ML estimates (not first-principles results):

We ran ML-r2SCAN on the neutral Pd vacancy in Tb2Pd2Bi [P4/mbm, #127] (palladium-rich environment) and found that its defect formation energy is 1.32 eV.

When CeZnB5O10 [P2_1/c, #14] is calculated with ML-r²SCANh, the static permittivity is 9.4.

We ran ML-r2SCAN on YbZr6SbRhO9 [R3] and found that its energy of formation is -2.97 eV/atom.

When a La2RuGa2(001) slab [C2/m, #12] is calculated with ML-RPBE, the adsorption energy of CO by RPBE is -1.65 eV.